Surrogate-model predictions

Q: What does surrogate r2SCAN+rVV10 give for F-43m NbRuSb(110) on Imma SiB3(010)?
A: The work of separation is 2.64 J/m².